La4YTi4N10 (space group I4/mmm) / ML-DFT-r2SCAN / formation energy from the elements -1.78 eV/atom
BaPdTl3 (space group I4mm) / ML-DFT-r2SCAN / formation energy from the elements -0.42 eV/atom
IrSiTe (space group Pbca) / ML-DFT-r2SCAN / formation energy from the elements -0.56 eV/atom
In7GaFe4Bi4O24 (space group P2_1) / ML-r2SCANh / formation energy from the elements -1.66 eV/atom